CaTlO2(O2) (No. 8) / ML-DFT (r2SCAN) / electronic permittivity: 5.10
Ba2Al7CoO14(100) (No. 216), from the bulk band edges / ML-DFT (r2SCAN) / ionization potential: 5.33 eV
MnVCrF6 (No. 5) / ML-r2SCAN+U (remark: without LO-TO splitting) / highest zone-center phonon frequency: 510 cm⁻¹
Zr3Te2S4 (P3m1), (01-12) surface / ML-r2SCAN+rVV10 / work function: 5.05 eV
Mg7ZnSn8Sb16 (Pna21), Fe on Sb's site / ML-hybrid DFT (HSE06) (remark: further charges may be stable) / transition level above valence band (0/-1): 0.20 eV
a-B23.5Si7.7Y5Al2.3O61.5 / ML-r2SCAN with HSE06's shift (remark: a learned potential made the glass; this method failed a lab check) / predicted Tauc gap: 6.94 eV
Cr3Ge (No. 223), Ge–Cr exchange defect, charge: 0 / ML-DFT (r2SCAN) / energy to exchange two nearby atoms: 2.09 eV
HfZr5N6(10-11) (No. 193) / ML-DFT-PBEsol / work function: 3.36 eV
a-Si25.8B9.1O65.2 / ML-r2SCAN with HSE06's shift (remark: a learned potential made the glass; this method failed a lab check) / predicted Tauc gap: 8.22 eV
NiAl(110) on MgSiN2(010) (β-NaFeO2 structure) / ML-r2SCAN+rVV10 (remark: this method failed a lab check) / work of separation: 1.70 J/m²
a-Al2O3 with an AlNi overlayer / ML-DFT (r2SCAN) (remark: a learned potential made the glass) / unrelaxed work of separation: 1.56 J/m²
TiAs2 (titanium diarsenide) (No. 12) / ML-DFT (r2SCAN) / plasma frequency: 2.87 eV
Ag (Fm-3m), dilute Nb solute / ML-DFT (r2SCAN) / heat of solution from its element: 1.84 eV
a-Ga22.5Sn11.2Zn5O61.2 / ML-r2SCAN+rVV10 (remark: a learned potential made the glass) / density: 5.80 g/cm³
HfSe2 (Fd-3m), N on Se's site / ML-hybrid DFT (HSE06) (remark: further charges may be stable) / transition level above valence band (+1/0): 0.01 eV
TbMg10NbV2 (No. 12) / ML-DFT (r2SCAN) / formation energy: 0.06 eV per atom
trigonal Zr5Te6(10-10)/tetragonal ZrO2(101) interface / ML-r2SCAN+rVV10 with HSE06 band edges (remark: this method failed a lab check) / electron barrier: 0.94 eV
SrCdB8O14(110) (No. 6) / ML-r2SCAN+rVV10 / surface energy: 1.02 J/m²
a-MgO0.86N0.1 on a MoS2 monolayer substrate / ML-r2SCAN with hybrid band edges (remark: a learned potential made the glass; this method failed a lab check) / electron barrier: 2.45 eV
amorphous Si33Ge14S32Se21 / ML-r2SCAN+rVV10 (remark: a learned potential made the glass) / formation energy: -0.34 eV/atom
R-3m KPrS2(10-14) on R-3m La2GeI2(0001) / ML-r2SCAN+rVV10 with HSE06 band edges (remark: 4f levels left out) / valence offset (film less substrate): -0.30 eV
GeSi7 (No. 215), substitutional Mn on the Ge site / ML-hybrid DFT (HSE06) (remark: further charges may be stable) / transition level above valence band (0/-1): 0.47 eV
TiO2(100) (P42/mnm)/rhombohedral RbNdSe2(0001) interface / ML-r2SCAN+rVV10 (remark: this method failed a lab check) / work of separation: 0.37 J/m²
Ti3C2Cl2/MoS2 monolayer junction / ML-r2SCAN+rVV10 with HSE06 band edges (remark: this method failed a lab check) / electron barrier: 0.47 eV
Mn2Ni2Ge2TeO12 (No. 9) / ML-r2SCAN+U / formation energy: -1.64 eV per atom
ZnP2 (zinc diphosphide) (No. 14), substitutional As on the P site, in the growth that favours it most / ML-r2SCAN with HSE06 band edges (remark: further charges may be stable) / formation energy with Fermi level in mid gap: 0.07 eV
BSc (Fd-3m), (111) surface / ML-DFT-PBEsol / work function: 3.60 eV
Ba3As4 (Fdd2), at 300 K / ML-r2SCAN+rVV10 / isotopically pure lattice thermal conductivity: 1.25 W/(m K)
a-Al2O3 with a largely disordered Al3Y overlayer / ML-DFT (r2SCAN) (remark: a learned potential made the glass) / unrelaxed work of separation: 2.20 J/m²
amorphous indium-germanium-tellurium-selenium (18 at.% In, 9 at.% Ge, 32 at.% Te and 41 at.% Se) / ML-r2SCAN+rVV10 (remark: a learned potential made the glass) / Young's modulus: 23.0 GPa
PtAs(201) (No. 198) / ML-DFT (r2SCAN) / surface energy: 0.56 J/m²
Tc3Pt4(0001) (No. 176) / ML-DFT (r2SCAN) / work function: 5.16 eV